Estimates, from a fitted model

Ga1.9Bi0.1S3 is characterized by an ML-estimated elastic constant c12 of 26.0 gigapascals.

Sc0.8Rh0.2 is characterized by an ML-estimated elastic constant c12 of 65 gigapascals.